README: all listed values are machine-learned estimates of what the stated method would give and should not be cited as calculations or measurements. Some random noise has been added.

The estimated HSE06 data give the complex binding energy (sum of the two neutral formation energies minus that of the neutral pair) for SiGe, ordered as zinc blende (the real alloy is random) with Ba on the Ge sublattice sitting right next to the F_i defect as 2.0 eV.
In the case of interstitial Ag immediately neighbouring the Cd-on-Ge substitution in Ge, the defect binding energy (pair and separate parts all uncharged, positive means bound) from estimated HSE06 is 1.63 eV.
Within estimated HSE06, the defect binding energy (pair and separate parts all uncharged, positive means bound) for Re on the Ge sublattice paired with the Cr interstitial at nearest-neighbour distance in SiGe (F-43m) comes to about 1.74 eV.
Here the binding energy (neutral pair relative to its separate neutral parts, positive if bound) for the Ru-on-Si substitution and Au at an interstitial site in adjacent positions in the silicon lattice is given by estimated HSE06 as about 2.5 eV.
Note that the estimated HSE06 total cluster binding energy for a cluster of three As and one Se substituted next to a vacancy in Ge (Fd-3m) (remark: all defects neutral) is 7.32 eV.
At the estimated HSE06 level, the neutral-pair binding energy for germanium with a substitutional In atom sitting right next to substitutional Cr is 0.26 eV.
Estimated HSE06 pairing energy (isolated neutral defects minus neutral pair, positive if bound) for a single Co atom replacing Si next to the N_i defect in SiGe: 1.47 eV.
For a system consisting of the first-neighbour pair formed by O substituting for Ge and the O_Ge substitutional defect in Ge (Fd-3m), the estimated HSE06 binding energy (cost of moving the two defects far apart, all species neutral) is 1.4 eV.
Method: estimated HSE06; property: interstitial detachment energy (cost of moving the added interstitial far from the cluster, all species neutral); structure: a single F interstitial trapped by a vacancy whose nearest neighbours include one N in Si (Fd-3m); value: 3.0 eV.
Evaluating the neutral-pair binding energy for the Cu_i defect next to the Mo_Si substitutional defect in Si with estimated HSE06 gives about 1.6 eV.
Turning to Ge (Fd-3m) containing the Ti_i defect attached to a complex of one vacancy and three Bi on adjoining lattice sites (remark: all defects neutral), the estimated HSE06 interstitial-to-cluster binding energy amounts to 1.3 eV.
If you need the total binding energy (fully separated minus clustered, neutral charge states throughout) for a vacancy whose nearest neighbours include three Al and one Ge in silicon, estimated HSE06 gives 3.93 eV.
For reference, the estimated HSE06 neutral-pair binding energy for Li occupying one Si site with the Ni_i defect as its nearest neighbour in Si is 2.46 eV.
For reference, the estimated HSE06 pairing energy (isolated neutral defects minus neutral pair, positive if bound) for the 1NN complex of a single Nb interstitial with one Cl atom in place of a host Ge atom in Ge (Fd-3m) is 2.3 eV.
Density functional theory with estimated HSE06 puts the binding energy for substitutional Bi on the Ge site paired with an extra C atom between lattice sites at nearest-neighbour distance in SiGe, ordered as zinc blende (the real alloy is random) (remark: all defects neutral) at about 1.2 eV.
Result for the 1NN complex of Ta at a site normally held by Ge with an extra Li atom between lattice sites in germanium (remark: all defects neutral), estimated HSE06 level, pairwise binding energy: 0.7 eV.
In this work, the pairing energy (isolated neutral defects minus neutral pair, positive if bound) for the Ti interstitial immediately neighbouring Ru at an interstitial site in germanium at the estimated HSE06 level is about 1.7 eV.
